Estimates, from a fitted model

# ML-estimated Debye temperature [K]; ML-estimated bulk modulus [GPa]
EuIn5O | 181 50
Sb0.4Bi0.6Se2 | 157 34
cubic P0.7Rh0.3 (Im-3m) | 544 180
CeMn2 | 238 68
CeCd0.14Mn0.56Sb2 | 207 64
tetragonal LiMnAs0.92P0.08 (P4/nmm) | 323 44
BaCuS2 | 267 51
ZnPt3N | 214 210
CsGa2Pd3 | 205 63
I4/mmm EuIn7Pt2 | 185 72
Cr2C | 662 240
MgCd2 | 220 46
monoclinic RbVS2O8 (P2_1/c) | 331 28
Ca3BeN | 400 46
CsTeO2 | 167 23
Tb2S16P4Pt3 | 219 31
tetragonal PrTiSbO (P4/nmm) | 241 80
monoclinic TaPd2As12 (C2/c) | 305 100
cubic ErZr13 (Fm-3c) | 253 90
BaRb2SnO2Se2 | 186 30
CaCr2As2 | 274 66
yttrium oxybromide (YOBr) | 261 43
MgAg0.057Cu0.893Sb | 300 62
CaCo0.81Fe1.19As2 | 252 60
CuPH4NO4 | 399 37
I41/amd AsErO4 | 439 140
SrAuGe3 | 258 76
Ag5Sr1.2Ba0.8O6 | 250 90
Co6As6Te | 377 140
Pd2Pb4Au | 146 74
CuMn2As12 | 290 61
SrCu2Ir9 | 301 230